# Output of a DFT surrogate for materials that may not exist (not first-principles results)

SrxCa1−xHfO3 (x = 0.5)/LaGaO3 heterojunction, pseudomorphic on BaZrO3(001) by an ML model of a dielectric-dependent hybrid with spin–orbit coupling (remark: this method failed a lab check) -> hole barrier from the first layer into the second -0.53 eV